ML-r2SCAN+rVV10 with HSE06 band edges predicts that HfO2(110) (polar orthorhombic hafnia type) with a CuPd(110) overlayer has an n-SBH of 3.21 eV.

ML-r2SCAN+rVV10 with HSE06 band edges gives Pb-terminated tetragonal perovskite-structured PbTiO3(100) with an Os(0001) overlayer an n-SBH of 1.11 eV.